Estimated by a model fitted to DFT

[ML-estimated r²SCAN+rVV10] B2 NdCd (111) on a tetragonal MnGa (001) substrate: work of separation = 2.62 J/m²
[ML-estimated r²SCAN+rVV10] rhombohedral AlF3 (01-12) on an orthorhombic NdBO3 (101) substrate: work of separation = 1.1 J/m²
[ML-estimated r²SCAN+rVV10] rhombohedral Bi2Te3 (0001) on a hexagonal WSe2 (0001) substrate: work of separation = 0.26 J/m²
[ML-estimated r²SCAN+rVV10] cubic AgBr (110) on a skutterudite IrAs3 (110) substrate: work of separation = 1.04 J/m²
[ML-estimated r²SCAN+rVV10] orthorhombic PtGe (101) on a face-centered cubic Pd (110) substrate: work of separation = 3.78 J/m²
[ML-estimated r²SCAN+rVV10] Li (110)/PtSi (011) interface (remark: this method has passed no lab check, and failed one on pairs that react): work of separation = 2.46 J/m²
[ML-estimated r²SCAN+rVV10] cubic TmAu (110) on a MgCu2-type ScNi2 (100) substrate: work of separation = 2.94 J/m²
[ML-estimated r²SCAN+rVV10] NiAs-type RhTe (10-11) on a cubic NaCl (100) substrate (remark: this method failed a lab check: work of separation): work of separation = 0.33 J/m²
[ML-estimated r²SCAN+rVV10] P4/nmm BiOCl(001) on R-3m SrUO4(01-12): work of separation = 0.29 J/m²
[ML-estimated r²SCAN+rVV10] P42/nmc HfO2(001) on I41/amd BaCu2O2(001): work of separation = 0.98 J/m²
[ML-estimated r²SCAN+rVV10] hexagonal YCu5 (0001) on an orthorhombic Cu3Ge (100) substrate: work of separation = 3.01 J/m²
[ML-estimated r²SCAN+rVV10] Ni(111) on GeO2(101) (rutile structure) (remark: this method failed a lab check: a work of adhesion's change between two substrates): work of separation = 1.93 J/m²
[ML-estimated r²SCAN+rVV10] Rh (111)/VC (001) interface (remark: this method has passed no lab check, and failed one on pairs that react): work of separation = 3.5 J/m²
[ML-estimated r²SCAN+rVV10] P21/c MoO2(010) on P6/mmm LaZn5(0001): work of separation = 1.94 J/m²
[ML-estimated r²SCAN+rVV10] tetragonal CdSnP2 (100) on a tetragonal Ba3In2O6 (001) substrate: work of separation = 0.81 J/m²
[ML-estimated r²SCAN+rVV10] Pbcn Mo2C(101) on I41/a HfGeO4(112) (remark: this method failed a lab check: work of separation): work of separation = 2.63 J/m²